formula, space group, system, functional, remark, result
"glassy In₂O₃-SiO₂-HfO₂ (26 mol% SiO₂ and 11.4 mol% HfO₂, balance In₂O₃)", -, -, ML-r2SCAN+rVV10, a learned potential made the glass, formation energy per atom (E_form) -2.15 eV per atom
CuAl(001) (C2/m)/zirconium molybdate (001) (C2/c), -, -, ML-r2SCAN+rVV10, this method failed a lab check, separation work 1.59 J m-2
RbBiF₄, "Cmcm, No. 63", -, ML-DFT-r2SCAN, -, effective mass of a hole (m*_h) 1.15 m0
monolayer GaSe on Rh(100), -, -, ML-r2SCAN+rVV10, -, energy per unit area to separate the interface into unrelaxed slabs 1.29 J m-2
sodium fluoride (100) (Fm3̄m)/magnesium aluminate (100) (Fd3̄m), -, -, ML-r2SCAN+rVV10, this method failed a lab check, separation work 0.98 J m-2
Ir2CdSiS4, I-42m, -, ML-r2SCAN+rVV10, -, "isotopically pure average lattice thermal conductivity at 300 K (r2SCAN, BTE) 6.3 W/(m·K)"
(102) Sr₂TiRuO₆ surface, "P4/mmm, No. 123", -, ML-DFT-r2SCAN, -, E_vac − E_F 4.40 eV
NaBaW2O6, P4/mmm, (111) surface, ML-r2SCAN+rVV10, -, E_surf 1.65 J m-2
Al₀.₆₈₇₅Ga₀.₃₁₂₅Sb–Al₀.₇₅Ga₀.₂₅Sb heterointerface on InAs(001), -, -, ML-HSE06 with spin–orbit coupling, this method failed a lab check, electron barrier from the first layer into the second layer -0.01 eV
In0.5Al0.3125Ga0.1875As/In0.5625Al0.4375As on In0.3125Ga0.6875As(110), -, -, ML-HSE06 with spin–orbit coupling, this method failed a lab check, electron barrier from the first layer into the second layer 0.13 eV
La3GeTe2, C2/c, (10-1) surface, ML-r2SCAN+rVV10, -, E_vac − E_F 3.04 eV
BAs₂PPd₁₀, "P3̄, No. 147", -, ML-DFT-r2SCAN, -, ρ(300 K) 37.1 micro-ohm cm
Tb₃CoGaS₇, "P6₃, No. 173", -, an ML model of an optimally tuned hybrid with spin-orbit coupling, 4f levels left out, predicted energy gap 2.31 eV
KBa2GeO4F, I4/mcm, (100) surface, ML-DFT-r2SCAN, -, ionisation energy 3.96 eV
C22H36N4O8, P-1, (001) surface, ML-r2SCAN+rVV10, -, ionisation energy 5.22 eV
(101̄2) Co surface, "P6₃/mmc, No. 194", -, ML-r2SCAN+rVV10, -, E_surf 2.89 J m-2